Estimates, from a fitted model

Columns: ML-estimated enthalpy of formation from the elements [eV/atom]; ML-estimated bulk modulus [GPa]; ML-estimated point of fusion [K]; ML-estimated highest phonon frequency [THz]
RhBr3 [C2/m] = -0.59 23.2 720 7.49
NI3 = 0.35 8.4 310 23.8
Na4In2CoMo3O15 = -2.0 71 1200 26.8
silver hexafluorophosphate = -2.4 20.6 420 26.9
NaIO2Cl2 [Cmcm] = -0.9 17.3 510 19.9
LuFe5 [F-43m] = -0.09 126 1700 9.32
Cu7GeIS5 = -0.33 71 1200 11.4
TlFe3 = 0.21 100 1300 7.41